Within ML-r2SCAN with HSE06 band edges, the interface between NbPt2 and BeTe(110) (remark: this method failed a lab check) is found to have an Ec − EF at the interface of 1.84 eV. the interface between Ta2C and Si(111), with interfacial Mo was studied in ML-r2SCAN with HSE06 band edges (remark: this method failed a lab check), where its Ec − EF at the interface equals 0.41 eV. Within ML-r2SCAN with HSE06 band edges, the interface between GdSi and InAlAs2(001) (remark: this method failed a lab check; 4f levels left out) is found to have an Ec − EF at the interface of 0.28 eV. Within ML-r2SCAN with HSE06 band edges, the interface between YNi3 and AlP(001) (remark: this method failed a lab check) is found to have an Ec − EF at the interface of 0.38 eV. Ca2In on Ga2AsSb(110) was studied in ML-r2SCAN with HSE06 band edges (remark: this method failed a lab check), where its Ec − EF at the interface equals 0.05 eV. the interface between Ti3SiC2 and BeTe(110) was studied in ML-r2SCAN with HSE06 band edges (remark: this method failed a lab check), where its Ec − EF at the interface equals 1.52 eV. Within ML-r2SCAN with HSE06 band edges, the interface between NbGa3 and CdTe(001) (remark: this method failed a lab check) is found to have an Ec − EF at the interface of 0.33 eV. Within ML-r2SCAN with HSE06 band edges, the interface between Rh2Ge and AlGaAs2(001) (remark: this method failed a lab check) is found to have an Ec − EF at the interface of 0.96 eV. Within ML-r2SCAN with HSE06 band edges, the interface between CoSi and c-BN(001) (remark: this method failed a lab check) is found to have an Ec − EF at the interface of 3.07 eV. Within ML-r2SCAN with HSE06 band edges, Lu5Si3 on Si(001), with segregated Bi (remark: this method failed a lab check) is found to have an Ec − EF at the interface of 0.21 eV. the interface between LaGe and InGaP2(001) was studied in ML-r2SCAN with HSE06 band edges (remark: this method failed a lab check), where its Ec − EF at the interface equals 0.54 eV. V3Si on O-terminated diamond(001) was studied in ML-r2SCAN with HSE06 band edges (remark: this method failed a lab check), where its Ec − EF at the interface equals 3.11 eV. Within ML-r2SCAN with HSE06 band edges, the interface between ZrRu2 and GaSb(001) (remark: this method failed a lab check) is found to have an Ec − EF at the interface of 0.35 eV. Within ML-r2SCAN with HSE06 band edges, the interface between ScPd and CdSe(0001) (remark: this method failed a lab check) is found to have an Ec − EF at the interface of -0.48 eV. Within ML-r2SCAN with HSE06 band edges, the interface between TiPt8 and GaAs(110) (remark: this method failed a lab check) is found to have an Ec − EF at the interface of 0.61 eV. Ti3Pt5 on InGaP2(001) was studied in ML-r2SCAN with HSE06 band edges (remark: this method failed a lab check), where its Ec − EF at the interface equals 0.77 eV. the interface between Pd2Ge and AlN(000-1) was studied in ML-r2SCAN with HSE06 band edges (remark: this method failed a lab check), where its Ec − EF at the interface equals 3.66 eV. Within ML-r2SCAN with HSE06 band edges, BePd on 3C-SiC(110) (remark: this method failed a lab check) is found to have an Ec − EF at the interface of 0.66 eV. Within ML-r2SCAN with HSE06 band edges, the interface between Mo2C and Si(001), with interfacial As (remark: this method failed a lab check) is found to have an Ec − EF at the interface of 0.40 eV. the interface between TaPd3 and BP(110) was studied in ML-r2SCAN with HSE06 band edges (remark: this method failed a lab check), where its Ec − EF at the interface equals 1.30 eV. the interface between Ti5Si3 and GaN(0001) was studied in ML-r2SCAN with HSE06 band edges (remark: this method failed a lab check), where its Ec − EF at the interface equals 0.25 eV. Within ML-r2SCAN with HSE06 band edges, the interface between Er5Ga3 and GaN(0001) (remark: this method failed a lab check; 4f levels left out) is found to have an Ec − EF at the interface of 0.63 eV. the interface between AuAl2 and Ga2AsP(001) was studied in ML-r2SCAN with HSE06 band edges (remark: this method failed a lab check), where its Ec − EF at the interface equals 1.19 eV. LaTe on CdS(000-1) was studied in ML-r2SCAN with HSE06 band edges (remark: this method failed a lab check), where its Ec − EF at the interface equals 0.10 eV. Within ML-r2SCAN with HSE06 band edges, the interface between MoNi4 and In2AsP(001) (remark: this method failed a lab check) is found to have an Ec − EF at the interface of 0.02 eV. Within ML-r2SCAN with HSE06 band edges, the interface between Sc3In and O-terminated diamond(001) (remark: this method failed a lab check) is found to have an Ec − EF at the interface of 3.26 eV. WIr on GaN(000-1) was studied in ML-r2SCAN with HSE06 band edges (remark: this method failed a lab check), where its Ec − EF at the interface equals 1.29 eV. Within ML-r2SCAN with HSE06 band edges, the interface between ZrC and GaN(0001) (remark: this method failed a lab check) is found to have an Ec − EF at the interface of 1.08 eV. Within ML-r2SCAN with HSE06 band edges, the interface between TiZn2 and ZnO(10-10) (remark: this method failed a lab check) is found to have an Ec − EF at the interface of -0.29 eV. Within ML-r2SCAN with HSE06 band edges, the interface between VPd2 and BAs(001) (remark: this method failed a lab check) is found to have an Ec − EF at the interface of 1.36 eV. Within ML-r2SCAN with HSE06 band edges, the interface between Cr3Ge and diamond(001) (remark: this method failed a lab check) is found to have an Ec − EF at the interface of 3.85 eV. PdSn3 on Ge(111) was studied in ML-r2SCAN with HSE06 band edges (remark: this method failed a lab check), where its Ec − EF at the interface equals 0.68 eV.